Compound & Space group & Theory & Result \\
\hline
triclinic Zn$_{12}$Se$_3$SO$_{16}$F$_{16}$ & P$\bar{1}$ & ML-DFT-r2SCAN & electronic contribution to the dielectric constant from r2SCAN 2.8 \\
orthorhombic Gd$_3$CoO$_6$ (gadolinium cobalt oxide) & Cmc2$_1$ & ML-r2SCAN+U and HSE06 & ε$_∞$ 4.2 \\
orthorhombic Ag$_2$CdSnSe$_4$ (silver cadmium tin selenide) & Pmn2$_1$ & ML-DFT-HSE06 & ε$_∞$ 7.3 \\
Sc3YO6 & R-3 & ML-DFT-HSE06 & ε$_∞$ 3.8 \\